## RuTa2Fe (No. 99)
ML-r2SCAN meta-GGA results
reflectance at a wavelength of 550 nm: 55 %

## La8CoIr3Au4 (No. 221)
ML-r2SCAN meta-GGA results
reflectance at a wavelength of 550 nm: 52 %

## TiZn4B2 (Cmmm)
ML-r2SCAN meta-GGA results
reflectance at a wavelength of 550 nm: 58 %

## PrFe2S2 (No. 139)
ML-r2SCAN meta-GGA results
reflectance at a wavelength of 550 nm: 40 %

## Ba5Sr2Ca2Si11 (No. 189)
ML-r2SCAN meta-GGA results
reflectance at a wavelength of 550 nm: 38 %

## Al5Ga5Ag4Ir4Rh2 (No. 123)
ML-r2SCAN meta-GGA results
reflectance at a wavelength of 550 nm: 50 %

## CaAl3Ge (No. 107)
ML-r2SCAN meta-GGA results
reflectance at a wavelength of 550 nm: 57 %

## BaY3In8Cu2Pt6 (No. 129)
ML-r2SCAN meta-GGA results
reflectance at a wavelength of 550 nm: 55 %

## SrRuAs (No. 129)
ML-r²SCAN+rVV10 results
reflectance at a wavelength of 550 nm: 41 %

## CoIrAs4 (P2/m)
ML-r2SCAN meta-GGA results
reflectance at a wavelength of 550 nm: 46 %

## Sr5C2Si (No. 140)
ML-r2SCAN meta-GGA results
reflectance at a wavelength of 550 nm: 36 %

## V7Ag6POsAu (No. 164)
ML-r2SCAN meta-GGA results
reflectance at a wavelength of 550 nm: 59 %

## Pr2Cu6Ge3 (No. 189)
ML-r2SCAN meta-GGA results
reflectance at a wavelength of 550 nm: 49 %

## Pd2InAl (P4/mmm)
ML-r2SCAN meta-GGA results
reflectance at a wavelength of 550 nm: 44 %

## LaRu2N2 (No. 139)
ML-r2SCAN meta-GGA results
reflectance at a wavelength of 550 nm: 49 %

## Li3Ca2La9Ga6Ge2 (P3121)
ML-r2SCAN meta-GGA results
reflectance at a wavelength of 550 nm: 56 %

## PdFe6Ge6 (No. 191)
ML-r2SCAN meta-GGA results
reflectance at a wavelength of 550 nm: 52 %

## Y6Au5Ga (Immm)
ML-r2SCAN meta-GGA results
reflectance at a wavelength of 550 nm: 42 %

## Cs7KAs16Pd16 (No. 31)
ML-r2SCAN meta-GGA results
reflectance at a wavelength of 550 nm: 40 %

## IrAgZn4 (No. 12)
ML-r2SCAN meta-GGA results
reflectance at a wavelength of 550 nm: 54 %

## Y2InAs (No. 166)
ML-r2SCAN meta-GGA results
reflectance at a wavelength of 550 nm: 42 %

## Ti8CoMo16Rh7 (No. 67)
ML-r2SCAN meta-GGA results
reflectance at a wavelength of 550 nm: 63 %

## La3Hf6Sc3Ti2N16 (No. 156)
ML-r2SCAN meta-GGA results
reflectance at a wavelength of 550 nm: 27 %

## Ba2SrLa2Mg3 (No. 174)
ML-r2SCAN meta-GGA results
reflectance at a wavelength of 550 nm: 59 %

## CrTa2Se2S4 (No. 156)
ML-r2SCAN meta-GGA results
reflectance at a wavelength of 550 nm: 31 %

## Ga2BiSe (No. 141)
ML-r²SCAN+rVV10 results
reflectance at a wavelength of 550 nm: 58 %

## Ca12Zn4FeCo2Au2 (No. 164)
ML-r2SCAN meta-GGA results
reflectance at a wavelength of 550 nm: 61 %

## CaNb10Mn2 (No. 69)
ML-r2SCAN meta-GGA results
reflectance at a wavelength of 550 nm: 60 %

## Y3Zn9Ga2 (No. 71)
ML-r2SCAN meta-GGA results
reflectance at a wavelength of 550 nm: 58 %

## ZrPd9Al2 (P4/mmm)
ML-r2SCAN meta-GGA results
reflectance at a wavelength of 550 nm: 63 %

## Rh2GaB (R3m)
ML-r2SCAN meta-GGA results
reflectance at a wavelength of 550 nm: 46 %

## CaLaBi (No. 139)
ML-r2SCAN meta-GGA results
reflectance at a wavelength of 550 nm: 37 %